Read every value below as a machine-learned estimate of what the stated method would give, not as a calculation or measurement. Some random noise has been added.

The interfacial segregation energy obtained with ML-estimated r2SCAN for substitutional B on the Si site at the Si(110) face beneath a layer of Ga (α-gallium) (remark: an idealized interface) is about -0.55 eV.
For the Te-on-Ge substitution sitting between the Ni2Si film and the Ge(110) surface (remark: an idealized interface), the ML-estimated r2SCAN segregation energy per dopant atom is about -2.15 eV.
Modelling substitutional In on the Si site at the Y (hcp)/Si(110) interface (remark: an idealized interface) with ML-estimated r2SCAN, one finds that the best-site segregation energy (interface minus semiconductor interior) is about -0.85 eV.
This section concerns an extra W atom between lattice sites where amorphous Y0.8Ta0.2O1.7 meets SiGe3(001) (remark: an idealized interface; a learned potential made the glass), whose energy of segregation (dopant at the optimal interface site minus dopant in the semiconductor) in ML-estimated r2SCAN is -0.24 eV.
As for an interstitial W atom at the FeB4/SiGe(001) interface (remark: an idealized interface), the solute segregation energy (energy with the dopant at its preferred interface site less that with it in the semiconductor) with ML-estimated r2SCAN comes out at -2.4 eV.
For substitutional Ga on the Si site at the Y/Si(111) interface (remark: an idealized interface), the minimum segregation energy (interface minus semiconductor interior, at the most favourable site) at the ML-estimated r2SCAN level of theory is about -1.23 eV.
For the Y5Ge3 (Mn5Si3 type)/Si(001) heterointerface hosting the H interstitial (remark: an idealized interface), the dopant segregation energy at the ML-estimated r2SCAN level of theory is about -1.33 eV.
ML-estimated r2SCAN puts the segregation energy per atom (most stable interface position minus a position inside the semiconductor) for the Se_Si substitutional defect at the plane of contact between HfB2 and Si(001) (remark: an idealized interface) at about -2.8 eV.
System: a single Bi atom replacing Ge at the interface that Ge(110) forms with CaSi (remark: an idealized interface); functional: ML-estimated r2SCAN; energy of segregation (dopant at the optimal interface site minus dopant in the semiconductor): -1.1 eV.
With ML-estimated r2SCAN, the segregation energy for P on the Si sublattice at the MoN/Si(001) interface (remark: an idealized interface) is -1.0 eV.
The ML-estimated r2SCAN data give the segregation energy (negative when the best interface site is more stable than a site inside the semiconductor) for one Bi atom in place of a host Si atom at the interface between Ti3Cu4 and Si(110) (remark: an idealized interface) as about -1.8 eV.
The bulk-to-interface transfer energy (dopant energy at the best interface site minus that in the semiconductor) obtained with ML-estimated r2SCAN for substitutional As on the Ge site at the buried interface of W-covered Ge(001) (remark: an idealized interface) is about -1.2 eV.
For reference, the ML-estimated r2SCAN minimum segregation energy (interface minus semiconductor interior, at the most favourable site) for an interface between V3Ge and SiGe(110) containing Au at an interstitial site (remark: an idealized interface) is -2.8 eV.
Method: ML-estimated r2SCAN; property: bulk-to-interface segregation energy; structure: Bi occupying one Si site at the interface between Er2Pt and SiGe(110) (remark: an idealized interface); value: about -1.6 eV.
Evaluating the segregation energy per atom (most stable interface position minus a position inside the semiconductor) for a substitutional Zn atom sitting between the ScIr film and the Si(111) surface (remark: an idealized interface) with ML-estimated r2SCAN gives about -1.8 eV.
